1. MgMnSe$_2$ (space group Pna2$_1$): ML-r²SCAN+rVV10 hole mass 2.18 m_e
2. Rb$_2$CaH$_3$F (space group Immm): ML-r2SCAN meta-GGA hole mass 1.92 m_e
3. dipotassium tetraiodozincate (space group P4/mmm): ML-r²SCAN+rVV10 hole mass 1.41 m_e
4. La$_2$GaRhO$_6$ (space group Pm): ML-r2SCAN meta-GGA hole mass 3.10 m_e
5. InGa$_3$O$_6$ (space group Cccm): ML-r2SCAN meta-GGA hole mass 2.80 m_e
6. CsPb$_2$Ta$_3$O$_{10}$ (space group P4/mmm): ML-r2SCAN meta-GGA hole mass 1.40 m_e
7. Pb$_3$TeO$_6$ (space group C2/m): ML-r2SCAN meta-GGA hole mass 1.49 m_e
8. AlO(NO$_3$) (space group I$\bar{4}$3m): ML-r²SCAN+rVV10, averaged at 300 K mean hole mass 7.7 mₑ
9. P$_3$H$_9$Cl$_2$N (space group P2$_1$/c): ML-r²SCAN+rVV10 hole mass 4.6 m_e
10. RbAtBr2 (space group R-3m): ML-r²SCAN+rVV10 hole mass 1.90 m_e
11. MgCdS2 (space group P43): ML-r2SCAN meta-GGA hole mass 1.43 m_e
12. Ra$_3$Sc$_2$MoO$_9$ (space group P$\bar{3}$m1): ML-r2SCAN meta-GGA hole mass 2.23 m_e
13. C$_{20}$H$_{18}$I$_2$As$_2$O$_6$Pd (space group P$\bar{1}$): ML-r²SCAN+rVV10 hole mass 8.6 m_e
14. Ca$_4$SbAsI$_2$ (space group P2/m): ML-r²SCAN+rVV10 hole mass 0.77 m_e
15. KMnRhCl$_6$ (space group P312): ML-r²SCAN+U+rVV10 hole mass 10.6 m_e
16. ZnZrN2 (space group Pnma): ML-r2SCAN meta-GGA hole mass 0.73 m_e
17. C$_{10}$H$_{20}$I$_2$N$_2$O$_2$Si$_2$ (space group P2$_1$/c): ML-r²SCAN+rVV10 hole mass 5.6 m_e
18. YSbSe$_4$ (space group Cc): ML-r²SCAN+rVV10 hole mass 0.83 m_e
19. K$_3$RbNa$_2$As$_2$Cl$_8$ (space group P2/m): ML-r²SCAN+rVV10 hole mass 2.64 m_e
20. SiGe$_2$RuS$_5$ (space group P2/c): ML-r2SCAN meta-GGA hole mass 1.22 m_e
21. NH$_4$B$_3$O$_5$ (space group C2/c): ML-r2SCAN meta-GGA hole mass 5.9 m_e
22. MnSn4Se5 (space group I4): ML-r²SCAN+rVV10 hole mass 0.206 m_e
23. Li3Sc3MoW2O15 (space group C2/c): ML-r2SCAN meta-GGA hole mass 4.4 m_e
24. Er(BrO$_3$)$_3$·2H$_2$O (space group P$\bar{1}$): ML-r²SCAN+rVV10 hole mass 8.4 m_e
25. AsO$_2$F (space group P2$_1$2$_1$2$_1$): ML-r²SCAN+rVV10 hole mass 5.7 m_e
26. Cu2MgSnSe4 (space group I-42m): ML-HSE06 + SOC hole mass 0.78 m_e
27. SrLa$_2$Se$_4$ (space group P2/m): ML-r²SCAN+rVV10 hole mass 1.15 m_e
28. Ca$_2$Sn$_3$O$_8$ (space group C2/m): ML-r²SCAN+rVV10 hole mass 4.5 m_e
29. Pr$_2$TeS$_2$ (space group P$\bar{3}$m1): ML-r²SCAN+rVV10 hole mass 0.62 m_e
30. diniobium pentoxide (space group C2): ML-r2SCAN meta-GGA hole mass 2.49 m_e
31. C$_{30}$H$_{26}$N$_4$S$_4$ (space group P$\bar{1}$): ML-r²SCAN+rVV10 hole mass 6.7 m_e
32. calcium hafnium sulfide (space group R$\bar{3}$c): ML-r2SCAN meta-GGA hole mass 0.70 m_e